| Crystal | Theory | Electron barrier [eV] |
|---|---|---|
| Nb(110)/CdF$_{2}$(110) interface | ML-r²SCAN+rVV10 with HSE06 band edges | -0.04 |
| Ni(111)/Sc$_{2}$Si$_{2}$O$_{7}$(110) interface | ML-r²SCAN+rVV10 with HSE06 band edges | 2.07 |
| Ni(111)/SrO(110) interface | ML-r²SCAN+rVV10 with HSE06 band edges | 1.85 |
| CuPd(110) on LiGaO2(010) (β-NaFeO2 structure) | ML-r²SCAN+rVV10 with HSE06 band edges | 1.99 |
| Al(111)/Sr-terminated SrHfO$_{3}$(101) interface | ML-r²SCAN+rVV10 with HSE06 band edges | 1.46 |
| Zn(0001)/Y$_{2}$Si$_{2}$O$_{7}$(111) interface | ML-r²SCAN+rVV10 with HSE06 band edges | 2.44 |
| Re(0001) on Li3PO4(110) (lithiophosphate structure) | ML-r²SCAN+rVV10 with HSE06 band edges | 4.48 |
| CuZn(110) on LiNbO3(11−20) (lithium niobate structure) | ML-r²SCAN+rVV10 with HSE06 band edges | 0.75 |
| Pd(001)/InTaO$_{4}$(−111) interface | ML-r²SCAN+rVV10 with HSE06 band edges | 2.49 |
| RuAl(110)/PbWO$_{4}$(001) interface | ML-r²SCAN+rVV10 with HSE06 band edges | 1.53 |
| K(110)/NaTaO$_{3}$(010) interface | ML-r²SCAN+rVV10 with HSE06 band edges | -0.12 |
| Ir(111) on Nb2O5(110) (B-type pentoxide structure) | ML-r²SCAN+rVV10 with HSE06 band edges | 1.49 |
| Co(0001)/KCl(001) interface | ML-r²SCAN+rVV10 with HSE06 band edges | 2.78 |
| Pb(001)/BaO-terminated BaZrO$_{3}$(001) interface | ML-r²SCAN+rVV10 with HSE06 band edges | 2.00 |
| Sr(111)/MgTiO$_{3}$(0001) interface | ML-r²SCAN+rVV10 with HSE06 band edges | 0.51 |
| Ir(111)/NaF(001) interface | ML-r²SCAN+rVV10 with HSE06 band edges | 5.04 |